Estimates, from a fitted model

ML-estimated bulk modulus [GPa]
MnZn2I2O8, 48.8
AgZnAsO4, 63
CaFe2, 78
NaO0.6Se0.4H, 20.0
Si2Pd, 139
Li2ScO3 (C2/m), 105
NaSr3NiF9, 71
Sr3CeAsSe3O13 (R3m), 63